These calculated values have been blurred a little, so none is exact

wurtzite AlN in P63mc, nearest-neighbor pair of a Ti atom occupying an Al site and O on the N site; approximate HSE06; thermodynamic +2/+1 level above the valence band 2.61 eV
monoclinic HfO2 in P21/c, Ta at a site normally held by Hf paired with a single S atom replacing O at nearest-neighbour distance; approximate HSE06 (remark: a level of S_O–Ta_Hf may be missing); transition level above valence band (+1/0) 4.59 eV
wurtzite GaN in P63mc, Cd substituting for Ga and the C_Ga substitutional defect on neighbouring sites; approximate HSE06; transition level above valence band (+1/0) 0.67 eV
4H-SiC, nearest-neighbor pair of substitutional S on the C sublattice and Be in place of one Si atom; approximate HSE06; ε(+1/0) above the valence band maximum 0.2 eV